ML estimates for real and hypothetical materials:

Task: estimate the ML-r2SCAN result for BeGaPr [Pnma].
Answer: shear modulus 46.5 GPa